Properties predicted by machine learning for known or invented materials (not simulated directly)

Crystal & Space group & Theory & Remark & Result \\
\hline
bilayer Fe(OH)$_{2}$ & - & ML-r2SCAN+rVV10 & this method failed a lab check & work of separation 0.590 J/m² \\
InAsP (P content 62.5%)/In$_{0.1875}$Al$_{0.125}$Ga$_{0.6875}$P, strained to GaAs$_{0.5}$P$_{0.5}$ (001) & - & ML-HSE06+SOC & this method failed a lab check & hole barrier from the first layer into the second 0.62 eV \\
Mg$_{2}$AuIF$_{12}$ & P2$_{1}$/c & ML-DFT-r2SCAN & without LO-TO splitting & highest zone-center phonon 651 cm-1 \\
aluminum fluoride (01$\bar{1}$2)/yttrium(0001) interface & - & ML-r2SCAN+rVV10 with HSE06 band edges & - & electron barrier 2.46 eV \\
amorphous 26.9Bi$_{2}$O$_{3}$·50.7ZrO$_{2}$·22.4Al$_{2}$O$_{3}$ & - & ML-r2SCAN+rVV10 & a learned potential made the glass & density 6.26 g/cm³ \\
CaAg contact on In$_{2}$AsP(110) & - & ML-DFT-r2SCAN & - & interface energy -1.19 J/m² \\
TiCo$_{2}$Ga contact on zinc oxide (0001) & - & ML-DFT-r2SCAN & - & interface energy -0.98 J/m² \\
a-Sr$_{34}$Zr$_{18}$C$_{25}$H$_{23}$ (2.441 g/cc) & - & ML-r2SCAN+rVV10 & a learned potential made the glass & Young's modulus 57 GPa \\
PtAu$_{2}$Sb$_{6}$ (2$\bar{1}$$\bar{1}$2) surface & P$\bar{3}$1m & ML-r2SCAN+rVV10 & - & surface energy 0.76 J/m2 \\
Fe2Mg6Ge & C2/m & ML-DFT-r2SCAN & - & plasma frequency 3.51 eV \\
YScAg$_{2}$Ge$_{2}$S$_{6}$ & P222$_{1}$ & ML-r2SCAN+rVV10 & - & hole mass 0.78 m_e \\
Hf3TaC4 & Cmmm & ML-DFT-PBEsol & - & bulk modulus 277 GPa \\